InCuSeS [Cc], Mg_Cu, in the growth that favours it most
functional: ML-r2SCAN with HSE06 band edges
remark: further charges may be stable
formation energy with the Fermi level at midgap: 0.19 eV

SnAuSc [F4̄3m], Mg_Sc, in the growth that favours it most
functional: ML-r2SCAN with HSE06 band edges
remark: further charges may be stable
formation energy with the Fermi level at midgap: 0.03 eV

IrSbTe [P2₁3], F_Te, in the growth that favours it most
functional: ML-r2SCAN with HSE06 band edges
remark: further charges may be stable
formation energy with the Fermi level at midgap: 2.17 eV

DyK₃As₂S₈ [C2/c], Liᵢ
functional: an ML model of the study of a defect (r2SCAN+rVV10, against HSE06's band edges)
remark: further charges may be stable
defect formation energy for a midgap Fermi level, minimized over the allowed atomic chemical potentials: 0.75 eV

CoCuLa₂O₆ [P2₁/c], Nᵢ, in the growth that favours it most
functional: ML-r2SCAN with HSE06 band edges
remark: further charges may be stable
formation energy with the Fermi level at midgap: 4.99 eV

Be₂C [Fm3̄m], B_C
functional: an ML model of the study of a defect (r2SCAN+rVV10, against HSE06's band edges)
remark: further charges may be stable
defect formation energy for a midgap Fermi level, minimized over the allowed atomic chemical potentials: 0.64 eV

NbAg₃S₄ [P4̄3m], Cl_S, in the growth that favours it most
functional: ML-r2SCAN with HSE06 band edges
remark: further charges may be stable
formation energy with the Fermi level at midgap: 1.71 eV

TiZnO₃ [R3c], Tiᵢ, in the growth that favours it most
functional: ML-r2SCAN with HSE06 band edges
remark: further charges may be stable
formation energy with the Fermi level at midgap: -0.70 eV

SnRhS [P2₁/c], Sb_Sn
functional: an ML model of the study of a defect (r2SCAN, against HSE06's band edges)
remark: further charges may be stable
defect formation energy for a midgap Fermi level, minimized over the allowed atomic chemical potentials: 0.23 eV

AlIn₇Sb₈ [F4̄3m], Nᵢ
functional: an ML model of the study of a defect (r2SCAN+rVV10, against HSE06's band edges)
remark: further charges may be stable
defect formation energy for a midgap Fermi level, minimized over the allowed atomic chemical potentials: 4.16 eV

Nb₂PS₁₀ [P2₁2₁2], Br_S, in the growth that favours it most
functional: ML-r2SCAN+rVV10 with HSE06 band edges
remark: further charges may be stable
formation energy with the Fermi level at midgap: 1.51 eV

GeSbSe [Pnna], N on Se's site, in the growth that favours it most
functional: ML-r2SCAN+rVV10 with HSE06 band edges
remark: further charges may be stable
formation energy with the Fermi level at midgap: 2.55 eV

CuAg₂PSe₄ [I4̄], Vac_Ag, in the growth that favours it most
functional: ML-r2SCAN+rVV10 with HSE06 band edges
remark: further charges may be stable
formation energy with the Fermi level at midgap: -0.17 eV

Al2AsP [P-4m2], interstitial Ni
functional: an ML model of the study of a defect (r2SCAN, against HSE06's band edges)
remark: further charges may be stable
defect formation energy for a midgap Fermi level, minimized over the allowed atomic chemical potentials: 1.59 eV

RaAs8 [P-1], interstitial H, in the growth that favours it most
functional: ML-r2SCAN+rVV10 with HSE06 band edges
remark: further charges may be stable
formation energy with the Fermi level at midgap: 1.29 eV

K₃TeH [Pm3̄m], Sr_K, in the growth that favours it most
functional: ML-r2SCAN+rVV10 with HSE06 band edges
remark: further charges may be stable
formation energy with the Fermi level at midgap: 0.09 eV

AlGaN₂ [P3m1], Si_Ga, in the growth that favours it most
functional: ML-r2SCAN with HSE06 band edges
remark: further charges may be stable
formation energy with the Fermi level at midgap: -0.41 eV

Be₂CdSe₃ [Fdd2], Ge_Se
functional: an ML model of the study of a defect (r2SCAN, against HSE06's band edges, with one trapped carrier's self-interaction removed)
remark: further charges may be stable
defect formation energy for a midgap Fermi level, minimized over the allowed atomic chemical potentials: 2.27 eV

Sn₂CdBeAs₄ [I4̄], Li_Be, in the growth that favours it most
functional: ML-r2SCAN+rVV10 with HSE06 band edges
remark: further charges may be stable
formation energy with the Fermi level at midgap: 0.29 eV

BaGeSiS4 [P21/m], Ag on Ge's site, in the growth that favours it most
functional: ML-r2SCAN+rVV10 with HSE06 band edges
remark: further charges may be stable
formation energy with the Fermi level at midgap: 0.45 eV

SnHf₂O₅ [P2₁/c], Sc_Hf
functional: an ML model of the study of a defect (r2SCAN+rVV10, against HSE06's band edges)
remark: further charges may be stable
defect formation energy for a midgap Fermi level, minimized over the allowed atomic chemical potentials: 0.46 eV

BaCuSi2P3 [P21/m], Sb on P's site, in the growth that favours it most
functional: ML-r2SCAN with HSE06 band edges
remark: further charges may be stable
formation energy with the Fermi level at midgap: 0.68 eV

SnAu₂SrSe₄ [I222], Y_Sn, in the growth that favours it most
functional: ML-r2SCAN+rVV10 with HSE06 band edges
remark: further charges may be stable
formation energy with the Fermi level at midgap: 0.90 eV

Zr₃HfO₈ [P1], Pᵢ
functional: an ML model of the study of a defect (r2SCAN, against HSE06's band edges)
remark: further charges may be stable
defect formation energy for a midgap Fermi level, minimized over the allowed atomic chemical potentials: 3.44 eV